Output of a DFT surrogate (not simulated directly):

crystal & symmetry & functional & position of the lowest plasmon resonance [eV] \\
\hline
tetragonal Ga$_2$Pd$_2$La & P4/nmm & ML-r²SCAN & 12.5 \\